Machine-learning estimates (not first-principles results):

(110) Ni₂Gd₂O₇ surface (Fd3̄m, #227) by ML-r2SCAN => ionization energy 4.88 eV
(112) Rh₃Ni₃Sn₂ surface (Pmmm, #47) by ML-r2SCAN => r²SCAN ΔE_ads(O) 0.20 eV
SnMnCu₂O₄ (C2/m, #12) by ML-r2SCAN+U => modulus of elasticity in shear 39.4 GPa
Cd4TeSe3 (R3m), interstitial H, in the growth that favours it most by ML-r2SCAN+rVV10 with HSE06 band edges (remark: further charges may be stable) => formation energy (EF = Eg/2) 1.61 eV
amorphous Ta54Zr30Hf16 oxide by ML-r2SCAN+rVV10 (remark: a learned potential made the glass) => density ρ 7.40 g/cm³
β-Al0.5In0.25Ga1.25O3/β-Al1.5In0.5O3 on β-Al0.75Ga1.25O3(−201) by an ML model of a dielectric-dependent hybrid + spin-orbit coupling (remark: this method failed a lab check) => Ec(β-Al₁.₅In₀.₅O₃) - Ec(β-Al₀.₅In₀.₂₅Ga₁.₂₅O₃) 0.71 eV
a-Mo–Mg (89 at.% Mo and 11 at.% Mg) by ML-r2SCAN (remark: a learned potential made the glass) => density ρ 8.98 g/cm³
CoNaRbO₃ (C2/c, #15) by ML-r2SCAN+U => electron band mass 5.7 m_0
Al0.8125Ga0.1875N/In0.125Ga0.875N on GaN(0001) by ML-HSE06 + spin-orbit coupling (remark: this method failed a lab check) => Ev(Al₀.₈₁₂₅Ga₀.₁₈₇₅N) - Ev(In₀.₁₂₅Ga₀.₈₇₅N) -0.62 eV
SnTiO₄ (Pmn2₁, #31) by ML-r2SCAN+rVV10 => K0 209 GPa
YScCoGe₂Rh (P1, #1) by ML-r2SCAN => K0 120 GPa
film of V₂AlC(0001) on BaSnO₃(100), coincidence cell 3 by ML-r2SCAN+rVV10 (remark: this method failed a lab check) => interface separation energy 3.61 J m⁻²
polar orthorhombic zirconia, copper on the zirconium site (Cu_Zr), at the defect's most favorable μ limit by ML-r2SCAN with HSE06 band edges (remark: further charges may be stable) => formation energy (EF = Eg/2) 0.97 eV
(130) VP₄O₁₂ surface (Pbcn, #60), from the bulk band edges by ML-HSE06 => ionization energy 10.04 eV
GdYF6 (P-6), (10-11) surface by ML-r2SCAN => surface formation energy 0.78 J m⁻²
non-crystalline tantalum silicon oxide (Si/(Ta+Si) = 0.14) by ML-r2SCAN+rVV10 (remark: a learned potential made the glass) => density ρ 6.73 g/cm³